crystal, symmetry, case, functional, remark, result
Ag(001) on a rutile-structured SiO2(100) substrate, -, -, ML-r2SCAN+rVV10, this method failed a lab check, work of separation 0.38 J/m²
PdCs2I2Cl2, Pmm2, -, ML-HSE06, -, predicted band gap 2.27 eV
metallic rhodium (Rh), Fm-3m, dilute Cu impurity, ML-r2SCAN, -, heat of solution from its element 0.30 eV
La10In3BIr5, P4/mmm, -, ML-r2SCAN, -, shear modulus 22.9 GPa
amorphous 52.7Al2O3·31ZrO2·14HfO2·2.3Y2O3, -, -, ML-r2SCAN, a learned potential made the glass, static dielectric constant 12.8
AgZnInF6 (silver zinc indium fluoride), C2/m, -, ML-r2SCAN, without LO-TO splitting, highest zone-center phonon 492 cm⁻¹
BaLiCsAs2O7, P21/c, -, ML-r2SCAN, -, hole mass 13.9 m_e
intermetallic TcAg2Zn, P-3m1, (0001) slab, ML-PBEsol, -, work function 4.36 eV
AuWGaV4N4, Imm2, -, ML-PBEsol, -, predicted band gap 0.00 eV
V4TcO8 (vanadium technetium oxide), R3m, (11-20) slab, ML-r2SCAN, -, surface energy 1.37 J/m²
Rb3KAg2P2 (rubidium potassium silver phosphide), Pm, -, ML-HSE06 with spin-orbit coupling, -, predicted band gap 1.76 eV
amorphous 61.7SnO2·14.3Ga2O3·12.6SiO2·11.4ZnO, -, -, ML-r2SCAN+rVV10, a learned potential made the glass, formation energy -1.92 eV/atom